Machine-learning estimates, not calculations

HfO2 (space group P21/c), Fe migration by the interstitial mechanism, monoclinic, charge 0
functional: estimated r2SCAN meta-GGA
migration barrier: 2.33 eV